Estimates from a network trained on simulations for known or invented materials:

Compound	Symmetry	Case	Functional	Remark	Result
VFeSb (110)/cubic HfO2 (110) interface	-	-	ML-r²SCAN+rVV10	this method failed a lab check	W_sep 1.77 J m-2
Ga2B3S3F27	Pnma	-	ML-r2SCAN	-	static εr 4.74
Ti3Nb gate electrode on amorphous ZrO2, with 7 interfacial O atoms per nm²	-	-	ML-r2SCAN	a learned potential made the glass; this method failed a lab check	Φm,eff 3.71 eV
LaCoGe2	Cc	neutral Ge vacancy, Ge-rich	ML-r2SCAN	-	defect formation enthalpy ΔHf 1.72 eV
1L-GaTe on a Sn (101) electrode	-	-	ML-r²SCAN+rVV10 with HSE06 band edges	this method failed a lab check	φBn 0.62 eV
Ru3La4C5	C2/m	-	ML-r2SCAN	-	unscreened plasma frequency 2.06 eV
Al2IrZn	P4/mmm	-	ML-r2SCAN	-	ΔEf -0.52 eV atom⁻¹
YCu2 on AlGaN2(10-10)	-	-	ML-r2SCAN	-	γ_int 0.06 J m-2
a-AlSiYON (18.8 at.% Al, 14.5 at.% Si, 5.9 at.% Y, 50.5 at.% O and 10.3 at.% N)	-	-	ML-r2SCAN	a learned potential made the glass	ΔE_form -2.79 eV atom⁻¹
Pb3Tl4PuLi2S9	P3m1	-	ML-HSE06	-	estimated band gap 1.02 eV
Sm3H12I8Br4N3	P1	N_i	ML-r²SCAN with HSE06 band edges	further charges may be stable; 4f levels left out	transition level ε(+/0) measured from the VBM 1.23 eV
AlPbTlF6	Imma	temp. 300 K	ML-r2SCAN	-	lattice thermal conductivity κl in the absence of isotopic disorder 0.82 W m⁻¹ K⁻¹
monolayer MoSSe (S side down) on Cu3Au(111)	-	-	ML-r²SCAN+rVV10 with HSE06 band edges	this method failed a lab check	φBn 0.39 eV
MgY6La2	Pnnm	-	ML-HSE06	-	estimated band gap 0.00 eV
Al2Ca3Sb4	Pnnm	-	ML-r²SCAN+rVV10	-	conduction-band effective mass 0.31 m_0
Pu2LiNa3S6	C2/m	-	ML-r2SCAN	-	estimated band gap 0.63 eV
amorphous zirconium silicon scandium oxide (Si/(Zr+Si+Sc) = 0.2, Sc/(Zr+Si+Sc) = 0.16)	-	-	ML-r²SCAN with HSE06's shift	a learned potential made the glass; this method failed a lab check	estimated Tauc band gap 5.30 eV
1L-MoSi2N4 on a Ti3C2Cl2 electrode	-	-	ML-r²SCAN+rVV10 with HSE06 band edges	this method failed a lab check	φBn 1.24 eV
In9Ag2Eu3	Immm	(013) surface	ML-r2SCAN	-	surface formation energy 0.74 J m-2
a-Si0.68B0.12N0.2:H (50 at.% H, 2.215 g/cc)	-	-	ML-r²SCAN+rVV10	a learned potential made the glass	elastic modulus 97 GPa
Fm-3m ScS(100) on R-3m Bi2Te3(0001)	-	-	ML-r²SCAN+rVV10 with HSE06 band edges	this method failed a lab check	φBn -1.01 eV
Y3B3Sb4Pd32	P-62c	-	ML-r²SCAN, from the Fermi surface	-	mean free-carrier plasma frequency ωpl 2.71 eV
CdNa2K2SbAs	R-3	-	ML-r2SCAN	without LO-TO splitting	highest phonon wavenumber at q = 0 (without LO–TO splitting) 222 cm-1
amorphous zinc aluminum gallium oxide (Al/(Zn+Al+Ga) = 0.28, Ga/(Zn+Al+Ga) = 0.19)	-	-	ML-r²SCAN+rVV10	a learned potential made the glass	ρ 4.67 g/cm³